## rhombohedral Fe2 Mg1 O6 Sn1 [R3]
ML-r2SCAN, with HSE06's ε∞ results
εs: 15

## cubic Ga1 Sb1 [F-43m], (110) facet, from the bulk band edges
ML-r2SCAN+rVV10 results
VBM depth below vacuum: 4.7 eV

## triclinic Rb2B4O5(OH)4·H2O [P-1], (211) facet
ML-r²SCAN results
VBM depth below vacuum: 6.1 eV

## IrSi(011)/ZrSi2(010) junction
ML-r2SCAN+rVV10 results
remark: this method failed a lab check
interface separation energy: 3.2 J/m^2

## orthorhombic Eu14 Mn7 Mo1 O46 Sr9 [Fdd2]
ML-HSE06 results
predicted E_gap: 0.1 eV

## La3Se4 in contact with β-Ga2O3(001)
ML-r²SCAN results
γ_int: -0.6 J/m^2

## Be3N2 [Cmc21]
ML-r²SCAN results
predicted E_gap: 3.7 eV

## cubic Rh2 Sc4 Y1 [Fd-3m], (111) facet
an ML model of the study of adsorption in HSE06 (starting from r2SCAN's structures) results
H adsorption energy (HSE06): -1.1 eV

## LiTa3O8 [P21/c]
ML-r2SCANh results
predicted E_gap: 5.0 eV

## monoclinic Ge5 N6 Zr1 [C2/m], (10-1) facet
an ML model of the study of adsorption in HSE06+D4 (starting from r2SCAN's structures) results
HSE06-D4 Ead of H: -0.4 eV

## triclinic In1 N5 W2 [P-1]
ML-r²SCAN results
ΔEf: -0.3 eV per atom

## monoclinic Mg1 Se1 [Cm]
ML-r2SCAN+rVV10 results
conduction-band effective mass: 0.23 mₑ

## Lu6CuIn5O18 [Cm], neutral O vacancy, O-rich
ML-r²SCAN results
formation enthalpy: 1.4 eV

## RbLiYCl5 [C2/c]
ML-r2SCAN+rVV10 results
ΔEf: -2.5 eV per atom

## Sr3Bi3ScS8 [R-3m]
ML-r²SCAN results
ΔEf: -1.5 eV per atom

## amorphous silicon yttrium aluminum oxynitride (Y/(Si+Y+Al) = 0.31, Al/(Si+Y+Al) = 0.21, N/(N+O) = 0.36)
ML-HSE06 results
remark: a learned potential made the glass
predicted energy gap including band tails: 4.4 eV